Surrogate-model predictions

Si-I, complex of Zn at a Si site and interstitial Na
functional: surrogate HSE06
neutral complex dissociation energy: 1.58 eV